Estimates from a network trained on simulations for known or invented materials (not simulated directly).

## C7H12O10SZn (Cc, monoclinic)
ML-r²SCAN results
static dielectric constant: 4.9

## BaI8K2Na2Sr (C2, monoclinic)
ML-r2SCAN+rVV10 results
static dielectric constant: 6.4

## Zn5Cu8S6O27 (P21)
ML-r²SCAN results
static dielectric constant: 8

## InGeAsO6 (P42nm)
ML-r²SCAN results
static dielectric constant: 13

## AsB2P (Pmc21, orthorhombic)
ML-r2SCAN and r2SCAN+rVV10 results
static dielectric constant: 9

## MnTiO3 (manganese(II) titanate) (Pnma, orthorhombic)
ML-r2SCANh results
static dielectric constant: 119

## AsCd2In2SbTe2 (Pmn21, orthorhombic)
ML-r2SCAN and r2SCAN+rVV10 results
static dielectric constant: 14

## AgCa2P (P21/m, monoclinic)
ML-r2SCAN+rVV10 results
static dielectric constant: 24

## FeNiO3 (P-1, triclinic)
ML-r2SCAN+U and HSE06 results
static dielectric constant: 16

## Sr3(PO4)2 (strontium orthophosphate) (C2/c, monoclinic)
ML-HSE results
static dielectric constant: 11

## F6PdZn (R-3, rhombohedral)
ML-PBEsol+U results
static dielectric constant: 6.4

## Ca3GeO (Imma, orthorhombic)
ML-r²SCAN results
static dielectric constant: 30

## Be2GeP4Sn (I-4, tetragonal)
ML-r²SCAN results
static dielectric constant: 11

## FeGe2MgO6 (Cmcm, orthorhombic)
ML-r2SCAN+U and HSE06 results
static dielectric constant: 9

## GeInLiO3 (P63, hexagonal)
ML-HSE results
static dielectric constant: 8

## K2O14Se2U3 (P-1, triclinic)
ML-r²SCAN results
static dielectric constant: 10

## GeS3SeTi (Cmc21, orthorhombic)
ML-r2SCAN and r2SCAN+rVV10 results
static dielectric constant: 14

## CuZr12Sn3O32 (I-43m)
ML-r²SCAN results
static dielectric constant: 34

## Y3Cu3Sb4 (I-43d)
ML-r²SCAN results
static dielectric constant: 31

## CsH2PO4 (CDP) (Fdd2, orthorhombic)
ML-r²SCAN results
static dielectric constant: 5.9

## Mg2HfZrN4 (P2/m)
ML-r²SCAN results
static dielectric constant: 56

## AgSbO3 (silver metaantimonate) (Pmma, orthorhombic)
ML-r²SCAN results
static dielectric constant: 14

## Cs2F4Sn (Pnma, orthorhombic)
ML-r2SCAN and HSE06 results
static dielectric constant: 10

## BaCrO4 (barium chromate(VI)) (I41/amd, tetragonal)
ML-HSE results
static dielectric constant: 8